orthorhombic Y3SiN (Cmcm); ML-r²SCAN; modulus of elasticity in shear 60 GPa
Na4Ca3Si2N6 (C2/m); ML-r²SCAN, quasi-harmonic to first order; mean linear thermal expansion coefficient at 300 K from r2SCAN 14 ppm/°C
non-crystalline Al32Se45Si23; ML-r²SCAN (remark: a learned potential made the glass); εs 10
a-In0.6Hf0.4O1.7 on top of 1L MoTe2; ML-r²SCAN with hybrid band edges (remark: a learned potential made the glass; this method failed a lab check); electron tunneling barrier -0.1 eV
monoclinic Cd5SeS4 (P21); ML-evGW0; estimated E_gap 2.5 eV
tetragonal ScRhAl5 (P4/mmm), (001) surface plane; ML-r²SCAN; surface energy σ 1.5 J/m²
TiRe deposited on InAlP2(001); ML-r²SCAN; interface energy per unit area 0.0 J/m²
monoclinic Sc5Hf2B13 (Pm); ML-r²SCAN; incompressibility 193 GPa
monoclinic Ni3ZrO5 (Pc); ML-r²SCAN+U; formation energy per atom -2.0 eV atom⁻¹
monoclinic CuSc2Zr2B5 (C2/m), neutral boron vacancy (VB), B-rich; ML-r²SCAN; energy of formation 2.7 eV
BL Sr2CoO2Br2; ML-r²SCAN+rVV10 (remark: this method failed a lab check); interfacial work of separation 0.33 J/m²
rhombohedral ScGe2SbTe6 (R3); ML-r²SCAN+rVV10 (remark: without LO-TO splitting); highest optical phonon frequency at Γ 266 cm-1
trigonal V3MoP3 (P3); ML-HSE; estimated E_gap 0.0 eV
In0.25Al0.4375Ga0.3125As0.5P0.5/AlAsSb (Sb fraction 0.4375) interface, pseudomorphic on In0.375Ga0.625As(001); ML-HSE06 + spin-orbit coupling (remark: this method failed a lab check); CBO (second layer − the first layer) 0.1 eV
tetragonal MgHgSi2P4 (I-4), magnesium vacancy (VMg), in the growth that favours it most; ML-r²SCAN with HSE06 band edges (remark: further charges may be stable); defect formation enthalpy with the Fermi energy at midgap 1.7 eV
cubic Ra2YbTaO6 (Fm-3m), neutral oxygen vacancy (VO), O-rich; ML-r²SCAN; energy of formation 5.6 eV